Estimated by a model fitted to DFT

With ML-predicted r²SCAN+rVV10, we obtain for the Pb (001)–SrVO3 (110) (cubic perovskite structure) interface (remark: this method has passed no lab check, and failed one on pairs that react) an interfacial cleavage energy of 0.46 J m-2.